Estimates, from a fitted model

For each compound: ML-estimated volume per atom [Å³]; ML-estimated elastic modulus E [GPa]; ML-estimated Debye θ [K]; ML-estimated indentation hardness [GPa]; ML-estimated thermal conductivity κ [W/(m K)]
NaAsIn2 is 25.9, 40.9, 190, 1.49, 1.41
ZrNi6Ge6 is 13.50, 208, 417, 7.2, 12.2
CuSb is 19.56, 77, 241, 2.47, 36.8
Li2BaGeO4 is 12.96, 106, 424, 4.93, 2.95
Co21B6As2 is 9.93, 217, 426, 9.9, 5.6
Cs2MgFeC6N6 is 17.94, 53, 298, 2.76, 1.68
Ba3Ga2Ge3O12 (Ia-3d) is 14.19, 135, 417, 8.8, 3.38
Sr3B6Ru8 is 14.28, 205, 371, 11.2, 12.8